# Neural-network predictions for materials that may not exist (not first-principles results)

When Y4RhCu3 (P4/mmm) is calculated with ML-DFT (r2SCAN), the plasma frequency is 4.84 eV.
We ran ML-r2SCAN+rVV10 on 1L PdSe2/Ru(0001) and found that its unrelaxed work of separation is 3.44 J/m².
When Eu2SnGe2 (P4/mbm) is calculated with ML-DFT (r2SCAN), the shear modulus is 31.3 GPa.
We ran ML-r2SCAN+rVV10 on MgGaBi (Pnma) and found that its bulk modulus is 40.6 GPa.